Estimated by a model fitted to DFT

{"compound": "zinc-blende InP", "system": "complex of Sc at an In site and a Se atom occupying a P site", "method": "ML-predicted HSE06", "binding energy of the +1 complex [eV]": 0.07}
{"compound": "low quartz (SiO2)", "system": "single Li interstitial next to interstitial C", "method": "ML-estimated HSE06", "binding energy for E_F pinned at mid-gap [eV]": 0.49}